Machine-learning estimates, not calculations

{"compound": "Cmcm LaRh(111) on R-3m Al4C3(0001)", "method": "ML-estimated r²SCAN+rVV10", "remark": "this method failed a lab check: work of separation", "separation work [J/m^2]": 1.43}
{"compound": "tetragonal AgGaSe2(110) on zircon-type TaBO4(110)", "method": "ML-estimated r²SCAN+rVV10", "separation work [J/m^2]": 0.5}
{"compound": "cubic Fe(110) on delafossite CuCrO2(1-102)", "method": "ML-estimated r²SCAN+rVV10", "remark": "this method failed a lab check: work of separation", "separation work [J/m^2]": 1.9}
{"compound": "Fm-3m CaF2(111) on C2/c Nb2O5(100)", "method": "ML-estimated r²SCAN+rVV10", "separation work [J/m^2]": 0.59}
{"compound": "tetragonal CdGeAs2(100) on tetragonal GeO2(110)", "method": "ML-estimated r²SCAN+rVV10", "separation work [J/m^2]": 0.75}
{"compound": "Cmcm TaB(010) on P63/mcm Zr5Si3(10-10)", "method": "ML-estimated r²SCAN+rVV10", "separation work [J/m^2]": 4.69}
{"compound": "C15 NdPt2(110) on tetragonal Pd4Se(110)", "method": "ML-estimated r²SCAN+rVV10", "separation work [J/m^2]": 3.51}
{"compound": "cubic LaRh2(110) on orthorhombic BaPd(010)", "method": "ML-estimated r²SCAN+rVV10", "separation work [J/m^2]": 1.73}
{"compound": "cubic NbC(100) on cubic InAs(100)", "method": "ML-estimated r²SCAN+rVV10", "remark": "this method failed a lab check: work of separation", "separation work [J/m^2]": 1.07}
{"compound": "6H SiC(0001)B on zircon-type GdVO4(110)", "method": "ML-estimated r²SCAN+rVV10", "separation work [J/m^2]": 1.8}
{"compound": "cubic Fe(110) on orthorhombic RuGa2(010)", "method": "ML-estimated r²SCAN+rVV10", "remark": "this method failed a lab check: work of separation", "separation work [J/m^2]": 3.45}
{"compound": "orthorhombic RuGa2(111) on β-Ba2TiO4(001)", "method": "ML-estimated r²SCAN+rVV10", "separation work [J/m^2]": 1.12}